Approximate values from a learned model for real and hypothetical materials (not simulated directly):

Os3Ga2Sb5 (I-43m) by ML-r2SCAN+rVV10 => predicted energy band gap 0.5 eV
Mg2Sr13 (P-1), neutral Mg vacancy, Mg-rich growth conditions by ML-r²SCAN => formation energy 0.4 eV
amorphous As27Te62Sb11 by ML-r2SCAN+rVV10 (remark: a learned potential made the glass) => ρ 5.6 g/cm³
Mg3PdGa12 (P4/mmm) by ML-HSE06 => predicted energy band gap 0.0 eV
non-crystalline Si25B64N11 (at.%, 2.592 g/cc) by ML-r2SCAN+rVV10 (remark: a learned potential made the glass) => formation energy 0.1 eV atom⁻¹
Ni3Si on InGaP2(110) by ML-r²SCAN => γ_int 1.0 J m⁻²
Pm-3m CsCl(110) on F-43m BeSe(110) by ML-r2SCAN+rVV10 (remark: this method failed a lab check) => work of separation W_sep 0.2 J m⁻²
K2ZnSb2O7 (P-421m) by ML-r2SCAN+rVV10 => bulk modulus B 73 GPa